Compound  Space group  Case  Theory  Remark  Result
orthorhombic K₂ZnSi₄O₁₀  P2₁2₁2₁  -  ML-HSE  -  estimated band gap 6.09 eV
Si₀.₈₂Sc₀.₁₂Mg₀.₀₆O₁.₈₈ glass  -  -  ML-HSE  a learned potential made the glass  estimated gap with tail states 5.80 eV
amorphous Zn70In16Sn14 oxide  -  -  ML-r²SCAN+rVV10  a learned potential made the glass  Young's modulus 103 GPa
Ag(111)–rock salt-structured NbN(110) interface  -  -  ML-r²SCAN+rVV10  this method failed a lab check  work of separation 2.14 J/m²
Sr3Cd2Cu2O11  P2/c  -  ML-r²SCAN+U  -  electron effective mass 3.3 electron masses
tetragonal CaLa₅Ag₄  P4/mmm  (001) face  ML-r²SCAN  -  work function 2.86 eV
orthorhombic Sm₃Cu₄Mg₄  Immm  (121) face  ML-r²SCAN  -  work function 3.45 eV
tetragonal Nb₅Cr₄Al  P4/mmm  -  ML-r²SCAN  -  phonon-limited resistivity at 300 K 35.4 μΩ cm